ML-HSE06+SOC predicts that the Zn0.0625Mg0.9375S0.6875Se0.3125/In0.5625Al0.4375P heterojunction grown on InP(001) (remark: this method failed a lab check) has a valence band discontinuity ΔE_v (positive if higher in Zn0.0625Mg0.9375S0.6875Se0.3125) of -1.42 eV.
ML-r²SCAN with hybrid band edges gives a 4H-SiC channel with an amorphous Sm0.7Hf0.3O1.65 dielectric (remark: a learned potential made the glass; this method failed a lab check; 4f levels left out) a ΔE_c (Sm0.7Hf0.3O1.65 relative to 4H-SiC) of 0.09 eV.
ML-r²SCAN gives yttrium sulfide fluoride (R-3m) (remark: without LO-TO splitting) a maximum zone-center phonon frequency (no LO-TO splitting) of 379 cm^-1.
ML-r²SCAN+U gives Ni2Pt3O8 (C2/m) (at 300 K) a lattice contribution to thermal conductivity in the isotopically pure limit of 29.0 W/m·K.
an ML model of a learned potential predicts that amorphous Ge0.06Si0.07Sb0.32Te0.55 has a mass per unit volume of 5.56 g/cm³.
ML-r²SCAN+rVV10 predicts that amorphous Zr0.44La0.32Hf0.24O1.84 (remark: a learned potential made the glass) has an E_form of -3.74 eV/atom.
ML-r²SCAN gives the (0001) surface of V2PdAl (P63/mmc) an E_surf of 1.98 J m-2.
an ML model of a dielectric-dependent hybrid+SOC gives SrTiO3/SrSnO3 on PrScO3(001) (remark: this method failed a lab check) a valence band discontinuity ΔE_v (positive if higher in SrTiO3) of 1.04 eV.
ML-r²SCAN+rVV10 gives Tc6KCs2Sb14S2Cl11 (P2_1/c) an estimated band gap of 1.20 eV.
ML-HSE06+SOC predicts that In0.5Al0.5As0.5625P0.4375/In0.8125Al0.1875Sb on InP(110) (remark: this method failed a lab check) has a conduction band discontinuity ΔE_c (positive if higher in In0.8125Al0.1875Sb) of -0.12 eV.
ML-r²SCAN gives Ba8La16Mn4Ni2Ag3 (P4mm) an ω_p of 1.65 eV.
ML-r²SCAN gives a SnMoNd(0 0 1) slab (I4/mmm) an E_surf of 0.57 J m-2.
ML-r²SCAN gives Ag2CuFe (P4mm) an estimated band gap of 0.00 eV.
ML-HSE06+SOC predicts that Al0.4375Ga0.5625Sb/In0.25Al0.75As0.625Sb0.375 on In0.25Al0.75Sb(001) (remark: this method failed a lab check) has a conduction band discontinuity ΔE_c (positive if higher in In0.25Al0.75As0.625Sb0.375) of -0.18 eV.
ML-r²SCAN with HSE06 band edges predicts that zirconium at the holmium position in Nb3Ta2Ho5O18 (Pccm) (at the chemical potential limit most favorable to the defect) (remark: further charges may be stable) has a defect formation enthalpy with the Fermi energy at midgap of 0.52 eV.
ML-r²SCAN predicts that amorphous Si56W17Sn15Mg12 oxide (remark: a learned potential made the glass) has a static dielectric constant ε_0 of 6.41.
ML-r²SCAN+rVV10 predicts that single-layer α-In2Se3 (octahedral indium down) contacted by hafnium ditelluride has an unrelaxed W_sep of 0.29 J m-2.
ML-r²SCAN gives P solute in Pd at 450 K a ΔG_seg at grain boundaries of -1.34 eV.
ML-HSE06 predicts that Ni19Li2Ge6O32 (R3m) has an estimated band gap of 3.61 eV.
ML-r²SCAN with HSE06's shift gives amorphous La0.22Ge0.34Te0.04S0.4 (remark: a learned potential made the glass; this method failed a lab check) an estimated optical gap E_opt from Tauc extrapolation of 1.53 eV.
ML-r²SCAN predicts that ScAl2CoSiNi (I-42m) has a modulus of rigidity of 71 GPa.
ML-r²SCAN predicts that the (001) surface of Pt5TlGa (P4/mmm) has a r2SCAN-calculated carbon adsorption energy ΔE_C of 1.98 eV.
ML-r²SCAN predicts that a neutral Th vacancy in ThNi3Si2 (C2/m) (Th-rich) has a defect formation energy of 4.35 eV.
ML-r²SCAN+rVV10 gives Sc2GeS4 (C2/m) a modulus of rigidity of 35.3 GPa.
ML-r²SCAN gives Zn solute in Al at 850 K a ΔG_seg at grain boundaries of -0.16 eV.
ML-r²SCAN predicts that the V3B2/gallium arsenide (110) interface has a specific interfacial energy of 1.56 J m-2.
ML-r²SCAN gives lithium metaaluminate (R-3m) an electron effective mass of 0.51 mₑ.
ML-r²SCAN+rVV10 predicts that NaGaThCl6 (P42nm) has a bulk modulus B of 20.1 GPa.
ML-r²SCAN+D4 predicts that the (0001) surface of NaNdS2 (R-3m) has an E_surf of 0.52 J m-2.
ML-PBEsol+SOC predicts that Sn2Nb4Te9 (P4/m) has a ρ(300 K) of 170 μΩ·cm.
ML-r²SCAN+U+rVV10 predicts that CuLi3F6 (P2_1/c) has a bulk modulus B of 67 GPa.
ML-r²SCAN predicts that the amorphous SiO2/HfO2 interface modified by an oxide layer of 75 at.% Al and 25 at.% Mg on a cation basis (remark: a learned potential made the glass; this method failed a lab check; the HfO2 is largely crystalline) has a threshold voltage shift of 0.013 V.